Task: estimate the ML model of a dielectric-dependent hybrid with spin–orbit coupling result for SrZr0.5Sn0.5O3/SrSnO3, coherently strained to (001)-oriented KTaO3 (remark: this method failed a lab check).
Answer: electron barrier from the first layer into the second -2.4 eV

Task: estimate the ML model of a dielectric-dependent hybrid with spin–orbit coupling result for β-Al1.5Ga0.5O3/β-Al0.5In0.25Ga1.25O3 on β-Al0.75Ga1.25O3(010) (remark: this method failed a lab check).
Answer: electron barrier from the first layer into the second -1.3 eV

Task: estimate the ML model of a dielectric-dependent hybrid with spin–orbit coupling result for LaLuO3/CaSnO3 on BaTiO3(001) (remark: this method failed a lab check).
Answer: electron barrier from the first layer into the second -3.1 eV

Task: estimate the ML model of a dielectric-dependent hybrid with spin–orbit coupling result for PbSnO3/LaLuO3 on CaSnO3(001) (remark: this method failed a lab check).
Answer: electron barrier from the first layer into the second 3.4 eV